Surrogate-model predictions

HfZrO4 (Pc), Mg on the Hf site beside Ag at a Zr site, an ordered alloy by surrogate HSE06 -> complex binding energy, Ag_Zr(-1) + Mg_Hf(0) → Ag_Zr–Mg_Hf(-1) 1.27 eV
zinc-blende InP, Sb on the In site paired with a F atom at an interstitial site by ML-estimated HSE06 -> binding energy of the +1 complex 0.81 eV
beta-Ga2O3, interstitial C next to interstitial O by ML-HSE06 -> pair binding energy for a Fermi level at the host's own trapped hole's level -0.37 eV
rhombohedral LaAlO3, nearest-neighbor pair of a chlorine interstitial and substitutional tin on the aluminum sublattice by estimated HSE06 (remark: shallow levels aren't counted) -> transition level above valence band (+3/+2) 0.14 eV
TiC, Cr on Ti moving with a neighbouring V_Ti, rock-salt by estimated r2SCAN -> long-range migration barrier 5.17 eV
α-Al2O3, Co_i-F_i complex by surrogate HSE06 -> equilibrium binding energy at the conduction band's bottom 0.15 eV
zircon, ZrSiO4, interstitial Ge atom in charge state +4 by surrogate r2SCAN -> diffusion barrier 0.87 eV
4H-SiC (P63mc), S on Si's site next to interstitial O by ML-predicted HSE06 (remark: shallow levels aren't counted) -> +2/0 thermodynamic level below the CBM 1.95 eV
TiSi2, substitutional Sr on the Ti sublattice diffusing with a Ti vacancy, C54 by ML-predicted r2SCAN -> migration barrier 3.67 eV
HfO2 (Pca21), V_O-Na_i pair by surrogate HSE06 (remark: shallow levels aren't counted) -> position of the 0/-1 level above the VBM 5.02 eV
beta-Si3N4, Sn on the Si sublattice immediately neighbouring the Be interstitial by ML-HSE06 (remark: shallow levels aren't counted) -> energy of the +2/0 transition above the valence band top 2.4 eV
monoclinic ZrO2, C_O substitution paired with indium replacing a zirconium atom by ML-estimated HSE06 (remark: shallow levels aren't counted) -> (+5/+3) level measured from the valence band maximum 2.55 eV
Ge-I, Te on Ge's site next to interstitial Fe by ML-HSE06 (remark: shallow levels aren't counted) -> +2/+1 thermodynamic level (from VBM) 0.64 eV
wurtzite AlN, one Mn atom in place of a host Al atom adjacent to substitutional Ge on the Al site by ML-HSE06 -> binding energy with the Fermi level at mid-gap 0.6 eV
hafnon (HfSiO4), N substituting for O paired with W at a site normally held by Hf at nearest-neighbour distance by ML-predicted HSE06 -> binding energy (positive if they attract) (N_O(-1) + W_Hf(-1) → N_O–W_Hf(-2)) 0.06 eV
wurtzite GaN, Al on Ga's site next to interstitial C by surrogate HSE06 -> pair binding energy (Al_Ga(0) + C_i(+1) → Al_Ga–C_i(+1)) 0.12 eV